ML-DFT-r2SCAN predicts that amorphous Te27Ge32Sb20Se21 (remark: a learned potential made the glass) has a static dielectric constant of 31. ML-r2SCAN+U predicts that Mn3Y2Sb3O14 (space group R3) has a hole mass of 6 m_e.